Mn2CrS3 (Ibam), (130) surface; ML-DFT-r2SCAN; E_surf: 0.6 J/m^2
Bi4O3F6 (I-43d); ML-DFT-r2SCAN; predicted band gap Eg: 4.5 eV
C32H34N4O10 (P-1); ML-r²SCAN+rVV10; enthalpy of formation: -0.3 eV per atom
BaSnB12 (Fm-3m); ML-DFT-r2SCAN; enthalpy of formation: -0.2 eV per atom
MnCdS2(010) surface (Pmc2_1); ML-DFT-r2SCAN; VBM depth below vacuum: 6.0 eV
MoNbAgO6 (P-31c); ML-DFT-HSE06; predicted band gap Eg: 1.9 eV
Mg3B2N4 (R3); ML-DFT-r2SCAN; r2SCAN-BTE orientationally averaged lattice thermal conductivity at 300 K in the isotopically pure limit: 11 W/(m·K)
melt-quenched amorphous Ge0.39As0.26Te0.26Sb0.09; ML-r²SCAN with HSE06's shift (remark: a learned potential made the glass; this method failed a lab check); predicted Tauc bandgap Eg: 0.4 eV
Ti4HfSi4(120) surface (I4/m); ML-DFT-PBEsol; work function: 4.1 eV
FeGe2WO9 (R3c); ML-r²SCAN+U+rVV10; G: 61 GPa
Ga3S4 (P-3m1), S(i) migration, path: the easiest; ML-r²SCAN on a learned potential's paths; migration barrier: 0.8 eV
Ga2MgSiN4 (I-42m); ML-DFT-r2SCAN; r2SCAN-BTE orientationally averaged lattice thermal conductivity at 300 K in the isotopically pure limit: 94 W/(m·K)